Estimates for ideal, clean interfaces

YSb(100) [Fm-3m]/TiSi2(111) [Fddd] junction; ML-estimated r2SCAN+rVV10; interfacial work of separation 1.01 J/m²
PrOCl(001) [P4/nmm]/CdTe(100) [F-43m] junction; ML-estimated r2SCAN+rVV10; interfacial work of separation 0.21 J/m²
YAg(100) [Pm-3m]/ZrO2(111) [Fm-3m] junction; ML-estimated r2SCAN+rVV10 (remark: this method failed a lab check: work of separation); interfacial work of separation 1.86 J/m²
NbAs2(001) [C2/m]/Cu3Al(100) [Pmmn] junction; ML-estimated r2SCAN+rVV10; interfacial work of separation 2.79 J/m²
I4/mmm NbPd3(101) on P6/mmm VB2(10-12); ML-estimated r2SCAN+rVV10; interfacial work of separation 4.53 J/m²
Hf5Te4(110) [I4/m]/ZrW2(100) [Fd-3m] junction; ML-estimated r2SCAN+rVV10; interfacial work of separation 2.44 J/m²
WSe2(0001) [P63/mmc]/Ba2ZnO3(001) [C2/c] junction; ML-estimated r2SCAN+rVV10; interfacial work of separation 0.39 J/m²
Al(100) [Fm-3m]/Ru5Si3(110) [Pbam] junction; ML-estimated r2SCAN+rVV10; interfacial work of separation 4.13 J/m²
RuAl2(001) [Fddd]/Sc2Se3(001) [Fddd] junction; ML-estimated r2SCAN+rVV10; interfacial work of separation 1.14 J/m²
CrSb(10-10) [P63/mmc]/KZnF3(110) [Pm-3m] junction; ML-estimated r2SCAN+rVV10 (remark: this method failed a lab check: work of separation); interfacial work of separation 0.71 J/m²
Pnma PtGe(011) on P4/mmm FePt(101); ML-estimated r2SCAN+rVV10; interfacial work of separation 2.43 J/m²
CoSi2(110) [Fm-3m]/Ru2Si(100) [Pnma] junction; ML-estimated r2SCAN+rVV10; interfacial work of separation 4.5 J/m²
TiGa3(112) [I4/mmm]/GaP(110) [F-43m] junction; ML-estimated r2SCAN+rVV10 (remark: this method failed a lab check: work of separation); interfacial work of separation 1.47 J/m²
Be(10-11) [P63/mmc]/NbB(001) [Cmcm] junction; ML-estimated r2SCAN+rVV10; interfacial work of separation 3.85 J/m²
Ru5Si3(100) [Pbam]/MnPt(110) [P4/mmm] junction; ML-estimated r2SCAN+rVV10; interfacial work of separation 3.93 J/m²
Pm-3m RbAu(110) on P3221 SiO2(10-11); ML-estimated r2SCAN+rVV10; interfacial work of separation 1.51 J/m²
Ti5Si4(101) [P41212]/Pt2Ge(10-10) [P-62m] junction; ML-estimated r2SCAN+rVV10; interfacial work of separation 4.23 J/m²
I-4 ZnGa2Se4(100) on Fd-3m La2Sn2O7(100); ML-estimated r2SCAN+rVV10; interfacial work of separation 0.87 J/m²
Na2PtO2(011) [Immm]/NdBO3(100) [Pnma] junction; ML-estimated r2SCAN+rVV10; interfacial work of separation 0.72 J/m²
P4/mmm MnPt(001) on I4/mmm Ba2ZrO4(001); ML-estimated r2SCAN+rVV10 (remark: this method failed a lab check: work of separation); interfacial work of separation 1.17 J/m²
Fm-3m Cu(100) on P63/mmc AgCoO2(0001); ML-estimated r2SCAN+rVV10 (remark: this method failed a lab check: work of separation); interfacial work of separation 2.54 J/m²
Pt(111) [Fm-3m]/Pt3Si(10-1) [C2/m] junction; ML-estimated r2SCAN+rVV10; interfacial work of separation 3.36 J/m²
Nb2B3(010) [Cmcm]/ZrSiSe(001) [P4/nmm] junction; ML-estimated r2SCAN+rVV10; interfacial work of separation 2 J/m²
MoSe2(0001) [P63/mmc]/K2Te(111) [Fm-3m] junction; ML-estimated r2SCAN+rVV10; interfacial work of separation 0.26 J/m²